Approximate values: calculated results with some random noise added.

In approximate r²SCAN with HSE06 band edges, the Schottky barrier height for electrons associated with ScSb on GaN(0001̄) (remark: this method failed its lab check) is about 0.7 eV.
For Pnma Na2S5(011) on I4/mmm BaO2(001), the ideal work of separation (W_sep) expected from approximate r²SCAN+rVV10 is 0.5 J/m^2.
For Mn migration by the interstitial mechanism in Al2O3 (C2/m, θ-phase, charge 0, unpaired electrons: 3), the migration barrier height along [0 1 0] expected from approximate r2SCAN meta-GGA is 0.8 eV.
With the approximate HSE06 hybrid DFT functional, the metastable transition level ε(0/−1) measured down from the CBM for an O–Ti defect pair (Oᵢ–Ti_In) in cubic indium oxide works out to 0.67 eV.
What does approximate HSE06 hybrid DFT give for the barrier to migration along the (1 0 0) plane of interstitial N (Nᵢ) diffusion in monoclinic hafnium oxide (triply negative) (remark: The r2SCAN search in 96 sites also met a path whose top is at only about 1.3 eV)? about 3.06 eV.
Note that the approximate r²SCAN+rVV10 with HSE06 band edges valence band discontinuity ΔE_v (positive if higher in SrMg₂N₂) for the SrMg₂N₂(0001) (P3̄m1)/B₆As(0001) (R3̄m) heterointerface is 0.72 eV.
In the case of the Ti(101̄0) (P6₃/mmc)/LiTaO₃(112̄0) (R3c) interface (remark: this method failed a lab check: work of separation), the ideal work of separation (W_sep) from approximate r²SCAN+rVV10 is about 3.2 J/m^2.
Approximate r²SCAN (VASP, relaxed) predicts the segregation energy relative to the bulk for Ga_Si in the film at the a-Ti₀.₅₀Si₀.₅₀/Si interface (sample 11, site 1, neighbors: 6 Ti, 2 Si) to be about -1.1 eV.
